Approximate values: calculated results with some random noise added.

If you need the upper bound on the 3D migration barrier for interstitial Ar diffusion in ZnO (charge state 0), approximate r²SCAN gives about 0.52 eV.
The approximate r²SCAN value of the upper bound on the 3D migration barrier for interstitial Pd diffusion in HfO2 (#14, monoclinic, charge state +2) is 3.9 eV.
For interstitial Sb diffusion in AlN (charge state -1) (remark: r2SCAN's barrier changed by +0.52 eV from the smaller supercell to the larger, so it may not be converged in the cell's size), the approximate r²SCAN upper bound on the 3D migration barrier is 2.36 eV.
Within the approximate r²SCAN approximation, the upper bound on the 3D migration barrier for interstitial H diffusion in SnO2 (#136, rutile, charge state +1) takes the value 1.4 eV.
Modelling interstitial K diffusion in ZrSiO4 (#141, zircon-type, charge state +1) with approximate r²SCAN, one finds that the upper bound on the 3D migration barrier is 2.72 eV.
Result for vacancy-assisted diffusion of substitutional N on O sites in ZrSiO4 (#141, zircon-type, charge state +1) (remark: In r2SCAN a form with the empty site further from the guest, or the host further rearranged, lies up to 0.5 eV below the lowest compact form; The r2SCAN search in 96 sites also met a path whose top is at only about 1.8 eV), approximate r²SCAN level, upper bound on the 3D migration barrier: 2.97 eV.
With exchange and correlation described by approximate r²SCAN, the upper bound on the 3D migration barrier for interstitial Pd diffusion in ordered Hf0.5Zr0.5O2 (#7, ordered ferroelectric, charge state +2) is about 3.87 eV.
Note that the approximate r²SCAN upper limit on E_mig for (0 1 0) in-plane diffusion for C migration by the vacancy mechanism in HfO2 (Pca21, polar orthorhombic, on O's site, paired with a vacancy of O, charge 0) is about 2.00 eV.
For reference, the approximate r²SCAN upper bound on the 3D migration barrier for interstitial Ge diffusion in ZrSiO4 (#141, zircon-type, charge state 0) is about 1.17 eV.
The upper bound on the 3D migration barrier for interstitial Fe diffusion in GeO2 (#152, α-quartz, charge state +2, unpaired electrons: 4), according to approximate r²SCAN, is about 1.40 eV.
The upper limit on E_mig for (0 1 0) in-plane diffusion for interstitial Zn diffusion in ordered Hf0.5Zr0.5O2 (#7, ordered ferroelectric, charge state 0), according to approximate r²SCAN, is 2.0 eV.
For the upper bound on the 3D migration barrier of P migration by the interstitial mechanism in InGaZnO4 (P2/m, ordered crystalline, charge +5) (remark: In r2SCAN a form with the displaced host atom further from the guest, or the host further rearranged, lies up to 0.3 eV below the lowest compact form), approximate r²SCAN yields 4.52 eV.
